Machine-learning estimates, not calculations

When lithium replacing a hafnium atom paired with an Y_Hf substitution in monoclinic HfO2 in P21/c is calculated with surrogate HSE06 (remark: shallow levels aren't counted), the -1/-2 level, VBM-referenced is 1.4 eV.

When the Ca_Ga-Lu_Ga pair in wurtzite GaN is calculated with ML-estimated HSE06, the binding energy for all-neutral constituents is 0.01 eV.

When Ge occupying one Si site in the first coordination shell of Ni at an interstitial site in diamond cubic Si in Fd-3m is calculated with ML-HSE06, the stabilization energy of the pair in Ge_Si(0) + Ni_i(0) → Ge_Si–Ni_i(0) is -0.07 eV.

When Sc on Si's site next to interstitial N in 4H-SiC is calculated with ML-predicted HSE06, the complex binding energy, Sc_Si(0) + N_i(+2) → Sc_Si–N_i(+2) is 1.35 eV.